Estimated by a model fitted to DFT

crystal	symmetry	system	method	remark	trap level Et − Ev (2−/3−) [eV]
molybdenite (molybdenum disulfide)	P63/mmc	Be incorporated on the Mo sublattice neighboring Y incorporated on the Mo sublattice	surrogate HSE06	shallow levels aren't counted	1.33